# Properties predicted by machine learning

According to ML-r2SCAN+rVV10, Ba₄N₂ClF [R-3m, no. 166] has a mean electron effective mass of 0.61 m_e.
According to ML-r2SCAN+rVV10, InCl₄ [C2/m, no. 12] has a mean electron effective mass of 2.67 m_e.
According to ML-r2SCAN+rVV10, SeO [C2, no. 5] has a mean electron effective mass of 0.87 m_e.
According to ML-r2SCAN meta-GGA, KF [P6₃/mmc, no. 194] has a mean electron effective mass of 0.56 m_e.
According to ML-r2SCAN meta-GGA, WZnRa₂O₆ [I-4m2, no. 119] has a mean electron effective mass of 1.38 m_e.
At the ML-r2SCAN+rVV10 level, Sr3Pb12Se5Br20 [Aea2] shows a mean electron effective mass of 0.51 m_e.
According to ML-r2SCAN meta-GGA, HgPbRb₂F₆ [Fm-3m, no. 225] has a mean electron effective mass of 0.66 m_e.
According to ML-r2SCAN meta-GGA, Be₂NdLiF₈ [P2₁, no. 4] has a mean electron effective mass of 3.7 m_e.
At the ML-r2SCAN meta-GGA level, Ba(PF6)Cl [Cm] shows a mean electron effective mass of 0.64 m_e.
At the ML-r2SCAN+rVV10 level, CsPrTe4 [P4/nbm] shows a mean electron effective mass of 0.54 m_e.
According to ML-r2SCAN meta-GGA, Ga₆In₂Te₉S₃ [C2/m, no. 12] has a mean electron effective mass of 0.39 m_e.
At the ML-r2SCAN meta-GGA level, Pa₄Li₃KO₁₂ [Im-3, no. 204] shows a mean electron effective mass of 6.2 m_e.
At the ML-r2SCAN+U level, VTiLa₂Te₆ [P2₁/c, no. 14] shows a mean electron effective mass of 1.83 m_e.
At the ML-r2SCAN+rVV10 level, TlFr₃O₂ [Pmmn, no. 59] shows a mean electron effective mass of 0.64 m_e.
According to ML-r2SCAN+rVV10, W₂Sb₂O₁₁ [R-3m, no. 166] has a mean electron effective mass of 0.80 m_e.
At the ML-r2SCAN+rVV10 level, TeSF2 [P3] shows a mean electron effective mass of 1.13 m_e.
At the ML-r2SCAN meta-GGA level, RbInSiO4 [P32] shows a mean electron effective mass of 0.51 m_e.
At the ML-r2SCAN+U level, PdMn₅P₄O₁₆ [P2₁, no. 4] shows a mean electron effective mass of 7.9 m_e.
At the ML-r2SCAN+rVV10 level, SnBa₂O₄ [P2₁/c, no. 14] shows a mean electron effective mass of 0.45 m_e.
According to ML-r2SCAN+rVV10, MnRb₂S₃ [C2/m, no. 12] has a mean electron effective mass of 3.2 m_e.
According to ML-r2SCAN+rVV10, AgIn₈Li₃P₄S₈ [P2₁, no. 4] has a mean electron effective mass of 0.200 m_e.
According to ML-r2SCAN+rVV10, Cd₃Na₂Se₂S₄ [C2, no. 5] has a mean electron effective mass of 0.33 m_e.
At the ML-r2SCAN+U+rVV10 level, MgCuF₄ [Cmmm, no. 65] shows a mean electron effective mass of 8.8 m_e.
According to ML-r2SCAN meta-GGA, MnAgF₆ [P-1, no. 2] has a mean electron effective mass of 3.5 m_e.